Machine-learning estimates, not calculations

Within estimated HSE06, a nearest-neighbor Fe_{i}–Fe_{i} pair in hexagonal lanthanum sesquioxide (remark: shallow levels aren't counted) is found to have a (0/2−) thermodynamic transition level above the valence band edge of 5.04 eV.

A nearest-neighbor Lu_{Ga}–Fe_{i} pair in β-gallium sesquioxide was studied in surrogate HSE06 (remark: shallow levels aren't counted), where its (1+/0) thermodynamic transition level above the valence band edge equals 3.65 eV.